At the ML-r2SCAN+U level, tetragonal Mg7NiO8 (P4/nmm, tetragonal) shows a phonon contribution to the Helmholtz free energy (T = 600 K) of -13 meV per atom.